Machine-learning estimates, not calculations

Compound  Space group  System  Theory  Remark  Transition level below conduction band (-3/-4) [eV]
ordered Hf0.5Zr0.5O2  #7  Ag_{Hf}-Sc_{Zr} associate, long-range-ordered alloy  ML-estimated DFT-HSE06  shallow levels aren't counted  3.6